Compound, Space group, Method, ΔHf [eV atom⁻¹]
orthorhombic Nb2SeOBr2, #44, ML-r2SCAN, -1.53